compound, theory, interface energy [J/m²]
Pd₂As contact on GaP(100), ML-DFT (r2SCAN), 0.62
TiNi₂Ga contact on Si(110), ML-DFT (r2SCAN), 0.32
V₃Rh contact on GaP(110), ML-DFT (r2SCAN), 0.68
"NbN contact on Si(110), with segregated Li", ML-DFT (r2SCAN), 0.21
ZrBi contact on AlGaN₂(0001), ML-DFT (r2SCAN), 0.60
YIn₃ contact on Si(110), ML-DFT (r2SCAN), 0.71
"Ta₃Au contact on Si(111), with segregated Ga", ML-DFT (r2SCAN), 0.56
Na contact on F-terminated diamond(111), ML-DFT (r2SCAN), -5.72
TaTe₂ contact on Ge(110), ML-DFT (r2SCAN), 0.80
AuSn on Ge(110), ML-DFT (r2SCAN), 0.63
ZrCr₂ contact on CdSe(0001̄), ML-DFT (r2SCAN), -0.27
Ta₂Si contact on AlP(001), ML-DFT (r2SCAN), 1.40
Fe₃Ge contact on Si(100), ML-DFT (r2SCAN), 2.23
MgAg contact on CdSe(0001̄), ML-DFT (r2SCAN), -0.40
YCu₅ contact on AlGaSb₂(110), ML-DFT (r2SCAN), 0.30
Ni2In on CdZnTe2(001), ML-DFT (r2SCAN), 0.39